Surrogate-model predictions

ML-predicted HSE06 gives a vacancy of Hf next to interstitial O in monoclinic HfO2 [P21/c] a pair binding energy (energy cost of separating the pair) for V<sub>Hf</sub> (q = -4) + O<sub>i</sub> (q = -2) -> (V<sub>Hf</sub>-O<sub>i</sub>) (q = -6) of -0.61 eV.